# Estimates from a network trained on simulations for materials that may not exist (not simulated directly)

Compound	Symmetry	System	Functional	Ionization potential [eV]
KTl3Sb4	P1	(3-10) surface	ML-r2SCAN	3.82
(101) Zr₂NaN₃ surface	#12	-	ML-r2SCAN	4.08
(001) Ag₆NaKS₄ surface	#12	-	ML-r2SCAN+rVV10	3.41
(110) SnIn₂Te surface	#122	-	ML-r2SCAN	4.62